GaAs0.4375Sb0.5625/InAs on GaSb(110); ML-HSE06+SOC (remark: this method failed a lab check); hole barrier from the first layer into the second layer 0.5 eV
interface of In$_{0.1875}$Ga$_{0.8125}$P with In$_{0.125}$Ga$_{0.875}$As$_{0.75}$P$_{0.25}$, (001) orientation, at the in-plane lattice constant of In$_{0.75}$Al$_{0.25}$As; ML-HSE06+SOC (remark: this method failed a lab check); hole barrier from the first layer into the second layer -0.2 eV
AlAs0.5625P0.4375/Cd0.25Mg0.75S on InAs(110); ML-HSE06+SOC (remark: this method failed a lab check); hole barrier from the first layer into the second layer 1.6 eV
interface of GaSb with Zn$_{0.5}$Cd$_{0.5}$Se$_{0.375}$Te$_{0.625}$, (110) orientation, at the in-plane lattice constant of GaSb; ML-HSE06+SOC (remark: this method failed a lab check); hole barrier from the first layer into the second layer 1.0 eV
interface of GaAs$_{0.5}$Sb$_{0.5}$ with In$_{0.375}$Al$_{0.625}$As$_{0.75}$P$_{0.25}$, (001) orientation, at the in-plane lattice constant of GaSb; ML-HSE06+SOC (remark: this method failed a lab check); hole barrier from the first layer into the second layer 0.6 eV
interface of MgTe with Hg$_{0.375}$Cd$_{0.625}$S$_{0.3125}$Te$_{0.6875}$, (001) orientation, at the in-plane lattice constant of CdTe; ML-HSE06+SOC (remark: this method failed a lab check); hole barrier from the first layer into the second layer -0.7 eV
InAs0.75P0.25/In0.0625Al0.9375Sb on In0.5625Ga0.4375As(110); ML-HSE06+SOC (remark: this method failed a lab check); hole barrier from the first layer into the second layer -0.5 eV
interface of In$_{0.6875}$Al$_{0.3125}$P with InAs$_{0.375}$P$_{0.625}$, (001) orientation, at the in-plane lattice constant of InP; ML-HSE06+SOC (remark: this method failed a lab check); hole barrier from the first layer into the second layer -0.3 eV